Estimated by a model fitted to DFT

Crystal & Theory & Remark & Work of separation [J/m2] \\
\hline
tetragonal titanium diantimonide (110) on hexagonal molybdenum disulfide (0001) & ML-r²SCAN+rVV10 & this method failed a lab check: work of separation & 0.45 \\
L12 NbRh$_{3}$ (110) on rhombohedral bismuth telluride (0001) & ML-r²SCAN+rVV10 & this method failed a lab check: work of separation & 2.15 \\
Pt$_{3}$Sn (111) in contact with lithium carbonate (001) & ML-r²SCAN+rVV10 & this method failed a lab check: a work of adhesion's change between two substrates & 0.45 \\
PrCuS2(001) [P21/c]/KLaO2(0001) [R-3m] & ML-r²SCAN+rVV10 & - & 0.39 \\
P6/mmm SrAg5(10-10) on P63/mmc AuSn(10-10) & ML-r²SCAN+rVV10 & - & 1.92 \\
cubic TiPtGe (100) on rocksaline MgMoN$_{2}$ (10$\bar{1}$2) & ML-r²SCAN+rVV10 & - & 2.57 \\
cubic calcium (110) on monoclinic tantalum pentoxide (110) & ML-r²SCAN+rVV10 & this method failed a lab check: work of separation & 2.25 \\
antifluorite diiridium phosphide (110) on cubic zinc aluminate (110) & ML-r²SCAN+rVV10 & this method failed a lab check: work of separation & 1.36 \\